formula	symmetry	theory	interband imaginary permittivity ε″ at 1.25 eV
Sc6Zn2Pb	Immm	ML-r2SCAN	30.2